Values estimated by a neural network for materials that may not exist (not first-principles results)

Q: What does ML-r2SCAN+rVV10 give for bilayer NaW2O2Br6 (remark: this method failed a lab check)?
A: The interlayer separation energy is 0.24 J/m^2.

Q: What does ML-r2SCAN give for Na₂Co₂Cu₂OsRuO₁₀(001) surface (space group Amm2, #38)?
A: The specific surface energy is 0.8 J/m^2.

Q: What does ML-r2SCAN+rVV10 give for Cs3K2AuTe2 (space group R-3m)?
A: The average electron effective mass is 0.5 m_0.

Q: What does ML-r2SCAN give for RhTa on amorphous HfO2 (remark: a learned potential made the glass; this method failed a lab check)?
A: The metal gate effective work function is 3.9 eV.

Q: What does ML-r2SCAN+rVV10 give for 2L-TiTeS (remark: this method failed a lab check)?
A: The interlayer separation energy is 0.32 J/m^2.

Task: estimate the ML-PBEsol result for Mg₂Ge (space group P4/nmm, #129).
Answer: bulk modulus B 53 GPa

Task: estimate the ML-r2SCAN result for Sr₆Cu₂Al (space group Immm, #71).
Answer: estimated VBM–CBM gap 0.0 eV

Task: estimate the ML-r2SCAN with HSE06 band edges result for N on O's site in CaTiTeO6 (space group P312) (remark: further charges may be stable).
Answer: donor level (0/+1) above Ev 1.4 eV

Q: What does ML-r2SCAN+rVV10 give for amorphous Te23Ge21Se56 (remark: a learned potential made the glass)?
A: The tensile modulus is 15 GPa.

Task: estimate the ML-r2SCAN result for Cs₆Ca₁₀V₃Se₁₁S₈(110) surface (space group P1, #1).
Answer: IP 3.2 eV

Q: What does ML-r2SCAN give for the interface between crystalline IrNi and a-ZrO₂ (remark: a learned potential made the glass; this method failed a lab check)?
A: The metal gate effective work function is 4.8 eV.

Q: What does ML-r2SCAN with HSE06 band edges give for a Cl-on-O substitution (Cl_O) in Zr₃SiO₈ (space group I4̄2m, #121) (in the growth that favours it most) (remark: further charges may be stable)?
A: The midgap formation energy is 0.9 eV.

Q: What does ML-HSE06 give for Pr3Yb3(GdO3)5 (space group P63mc)?
A: The heat of formation is -3.4 eV atom⁻¹.

Q: What does ML-HSE06+SOC give for In0.4375Ga0.5625P/Cd0.3125Mg0.6875S on GaAs(001) (remark: this method failed a lab check)?
A: The valence-band edge of In₀.₄₃₇₅Ga₀.₅₆₂₅P above that of Cd₀.₃₁₂₅Mg₀.₆₈₇₅S is 1.6 eV.

Task: estimate the ML-HSE06 result for Sr₂Si (space group Fm3̄m, #225).
Answer: estimated VBM–CBM gap 0.8 eV

Task: estimate the ML-r2SCAN+rVV10 result for germanium-tellurium-sulfur glass (39 at.% Ge, 52 at.% Te and 9 at.% S) (remark: a learned potential made the glass).
Answer: tensile modulus 24 GPa